Estimates for ideal, clean interfaces

F-43m InAs(111)A on P63/mmc MoSe2(0001)
functional: ML-estimated r2SCAN+rVV10
work of separation: 0.3 J/m^2